Predictions of a model fitted to DFT for known or invented materials (not calculations):

| Compound | Functional | Remark | Schottky barrier height for electrons [eV] |
|---|---|---|---|
| P4mm lead titanate (100) contacted by Cmcm scandium digermanide (010) | ML-r2SCAN+rVV10 with HSE06 band edges | this method failed a lab check | 0.20 |
| Fm-3m Al(111) on P-3m1 PtS2(0001) | ML-r2SCAN+rVV10 with HSE06 band edges | this method failed a lab check | 0.54 |
| C2/c neodymium metaborate (10-1) contacted by Cmcm Nb2B3(010) | ML-r2SCAN+rVV10 with HSE06 band edges | this method failed a lab check; 4f levels left out | 2.71 |
| Fddd TiSi2(001) on P43212 SiO2(100) | ML-r2SCAN+rVV10 with HSE06 band edges | this method failed a lab check | 3.21 |
| R-3m SrNiF6(11-20) contacted by Fm-3m Co2MnSi(110) | ML-r2SCAN+rVV10 with HSE06 band edges | this method failed a lab check | 0.53 |
| Pnma antimony selenide (100) contacted by Im-3m tantalum(110) | ML-r2SCAN+rVV10 with HSE06 band edges | this method failed a lab check | 0.67 |
| Pnnm CuSe2(010) on Pnma Cs2ZnCl4(010) | ML-r2SCAN+rVV10 with HSE06 band edges | this method failed a lab check | 3.27 |
| Pc Ag2ZnSiO4(010) contacted by Fm-3m copper(100) | ML-r2SCAN+rVV10 with HSE06 band edges | this method failed a lab check | 0.39 |
| Fd-3m ZrMo2(111) on P-4m2 InGaSb2(001) [zincblende (100)] | ML-r2SCAN+rVV10 with HSE06 band edges | this method failed a lab check | 0.11 |
| P-4m2 InGaP2(100) [zincblende (110)] contacted by Pm-3m ZrIr3(110) | ML-r2SCAN+rVV10 with HSE06 band edges | this method failed a lab check | 0.87 |
| P-3c1 Mg4Nb2O9(0001) contacted by Fm-3m platinum(100) | ML-r2SCAN+rVV10 with HSE06 band edges | this method failed a lab check | 2.63 |
| P63/mmc SrCuAs(10-10) contacted by P63/mmc titanium(10-11) | ML-r2SCAN+rVV10 with HSE06 band edges | this method failed a lab check | 0.58 |
| Pm-3m YPt3(111) on P63/mmc MoSe2(0001) | ML-r2SCAN+rVV10 with HSE06 band edges | this method failed a lab check | 0.49 |
| R3m germanium telluride (11-20) contacted by P63/mmc holmium(0001) | ML-r2SCAN+rVV10 with HSE06 band edges | this method failed a lab check; 4f levels left out | 0.43 |
| Im-3m Fe(110) on C2/m In2Si2O7(010) | ML-r2SCAN+rVV10 with HSE06 band edges | this method failed a lab check | 0.85 |
| I-42d CaGeN2(001) contacted by Pm-3m nickel monoaluminide (110) | ML-r2SCAN+rVV10 with HSE06 band edges | this method failed a lab check | 2.28 |